Estimates, from a fitted model

# ML-estimated band gap [eV]; ML-estimated shear modulus [GPa]; ML-estimated highest phonon frequency ω_max [cm^-1]
Co0.03Ni0.97As2O4 [P42/mbc, tetragonal]: 3.05 25.0 815
CdMnSe2: 2.44 14.3 215
CrLa2O6V: 1.25 80 694
HoO6Sr2Ta: 4.62 79 808
InP0.6Sb0.4: 0.60 28.0 315
Ba0.3Sr0.7S: 4.02 31.3 233
Ti0.99Si0.01O2 [P42/mnm, tetragonal]: 3.11 114 829
InNaS6Sn2: 1.96 18.8 358
Ge3InKSe8: 2.16 11.9 318
Co0.83Ga2.17O4: 3.41 83 729
AgGaO4S2Sn2: 2.34 34.0 676
P2SiSr: 1.94 29.5 514
CdCs2Se8: 1.89 8.4 263
As7F11O5: 5.11 8.1 834
CoP1.84As1.16: 0.40 111 452
SrMnIr0.6W0.4O6: 0.90 40.5 810
Cs2Li0.01Ag0.99Br2I: 3.54 5.8 162
Hg3K2S8Si2: 2.87 13.2 567
Ba3BiO12P3: 4.01 32.5 1084
Ca2FeCl0.7I0.3O3: 2.16 36.1 685
As2Ge2Mg: 0.89 36.5 269
In0.34Ga0.66As: 0.97 38.2 261
K1.25Rb0.75HgO2: 3.03 12.5 638
Sc1.8In0.2Se3: 1.30 30.8 288
AlBCuS4: 2.30 34.6 694
SnTe2 (tin ditelluride) [I-42d, tetragonal]: 0.35 11.5 183
Cd11V6O26: 3.05 33.2 875
C24H56LaI9N4: 2.51 4.63 3474
BaSn0.38Ge0.62Cu2S4: 2.28 27.4 402
AsSe8Sn6: 0.81 14.8 212
Br4CoFe: 3.93 9.4 265
Zn0.02Cd0.98Se: 1.74 15.7 196